{"formula": "La4AuTeSe2", "sg": "I4/mmm, #139", "xc": "ML-r2SCAN+rVV10", "CIELAB lightness": 57.3}
{"formula": "CeYRu2", "sg": "Fm-3m, #225", "xc": "ML-r2SCAN", "CIELAB lightness": 77.0}
{"formula": "CoNi2Sn4", "sg": "P3, #143", "xc": "ML-r2SCAN", "CIELAB lightness": 79.6}
{"formula": "MgHf2C", "sg": "R3m, #160", "xc": "ML-r2SCAN", "CIELAB lightness": 73.9}
{"formula": "LaNiZn2Al", "sg": "Imm2, #44", "xc": "ML-r2SCAN", "CIELAB lightness": 79.3}
{"formula": "Ca6Rh2NiN", "sg": "Pm, #6", "xc": "ML-r2SCAN", "CIELAB lightness": 74.4}
{"formula": "PrNd3", "sg": "I4/mmm, #139", "xc": "ML-r2SCAN", "CIELAB lightness": 84.4}
{"formula": "SrLa2ScZn2", "sg": "Pca21", "xc": "ML-r2SCAN", "CIELAB lightness": 82.0}